Estimated by a model fitted to DFT

| compound | method | remark | W_sep [J m⁻²] |
|---|---|---|---|
| Sb(0001) on LaAlO3(10−14) (rhombohedral perovskite structure) | ML-estimated r2SCAN+rVV10 | this method failed a lab check: a work of adhesion's change between two substrates | 0.4 |
| TiW (100) [bcc (100)]/lead telluride (110) | ML-estimated r2SCAN+rVV10 | this method failed a lab check: work of separation | 1.84 |
| P63/mmc V2GaC(10-10) on Immm V3B4(110) | ML-estimated r2SCAN+rVV10 | - | 2.42 |
| tetrapalladium sulfide (001)/indium oxide (100) | ML-estimated r2SCAN+rVV10 | this method failed a lab check: work of separation | 2.36 |
| SrZn2P2 (0001)/cesium fluoride (100) | ML-estimated r2SCAN+rVV10 | - | 0.39 |
| rhombohedral gallium oxide (0001)/ZnPdF6 (0001) | ML-estimated r2SCAN+rVV10 | - | 1.77 |
| Fd-3m YPt2(111) on Fm-3m NdTe(100) | ML-estimated r2SCAN+rVV10 | - | 2.06 |
| trinickel silicide (100)/nickel ditelluride (0001) | ML-estimated r2SCAN+rVV10 | - | 2.6 |
| P-3m1 La2O2Se(0001) on I41/amd CaCrO4(100) | ML-estimated r2SCAN+rVV10 | - | 0.89 |
| P-6m2 NbN(10-10) on F-43m YNiSb(110) | ML-estimated r2SCAN+rVV10 | this method failed a lab check: work of separation | 1.81 |
| P21/m MoTe2(001) on Fm-3m TbTe(100) | ML-estimated r2SCAN+rVV10 | - | 0.76 |
| mercury polonide (100)/hafnium disilicide (010) | ML-estimated r2SCAN+rVV10 | - | 2.3 |
| Ti-ended orthorhombic perovskite-type calcium titanate (010) covered by bismuth (0001) | ML-estimated r2SCAN+rVV10 | this method failed a lab check: a work of adhesion's change between two substrates | 0.41 |
| palladium (111)/titanium diantimonide (110) | ML-estimated r2SCAN+rVV10 | - | 3.57 |
| SrPd2 (100)/strontium metaantimonate (10-12) | ML-estimated r2SCAN+rVV10 | this method failed a lab check: work of separation | 2.56 |
| Pm-3n Nb3Sn(100) on Im-3m Na(110) | ML-estimated r2SCAN+rVV10 | - | 1.22 |
| Cmcm ZrSi(001) on F-43m CuI(110) | ML-estimated r2SCAN+rVV10 | this method failed a lab check: work of separation | 1.32 |
| YCo5 (10-10)/barium fluoride (111) | ML-estimated r2SCAN+rVV10 | this method failed a lab check: work of separation | 0.83 |
| niobium diarsenide (20-1)/Mo3Al2C (100) | ML-estimated r2SCAN+rVV10 | - | 2.8 |
| I-42m V3S(110) on P63/m LaBr3(11-20) | ML-estimated r2SCAN+rVV10 | this method failed a lab check: work of separation | 0.81 |
| orthorhombic perovskite-type sodium tantalate (120) covered by ruthenium aluminide (110) | ML-estimated r2SCAN+rVV10 | this method failed a lab check: a work of adhesion's change between two substrates | 1.15 |
| ruthenium (0001)/KLaO2 (0001) | ML-estimated r2SCAN+rVV10 | this method failed a lab check: work of separation | 0.57 |
| magnesium (0001)/hexagonal yttrium disilicide (11-20) | ML-estimated r2SCAN+rVV10 | - | 1.24 |
| LiTa3O8 (110)/dicalcium germanide (001) | ML-estimated r2SCAN+rVV10 | - | 1.52 |
| platinum manganese (101)/tungsten disulfide (0001) | ML-estimated r2SCAN+rVV10 | this method failed a lab check: work of separation | 0.78 |
| Ca(111) on MgF2(110) (rutile structure) | ML-estimated r2SCAN+rVV10 | this method failed a lab check: a work of adhesion's change between two substrates | 0.7 |
| calcium (100)/lutetium (10-10) | ML-estimated r2SCAN+rVV10 | - | 1.47 |
| NbRu (101)/rubidium chloride (100) | ML-estimated r2SCAN+rVV10 | this method failed a lab check: work of separation | 0.68 |
| scandium trialuminide (100)/iron(II,III) oxide (100) | ML-estimated r2SCAN+rVV10 | - | 2.9 |
| chromium dioxide (100)/zinc gallate (100) | ML-estimated r2SCAN+rVV10 | this method failed a lab check: work of separation | 1.58 |
| Pd3Sn (100)/monoclinic alumina (100) | ML-estimated r2SCAN+rVV10 | this method failed a lab check: work of separation | 0.97 |
| titanium monosilicide (110)/niobium-tin (100) | ML-estimated r2SCAN+rVV10 | - | 3.53 |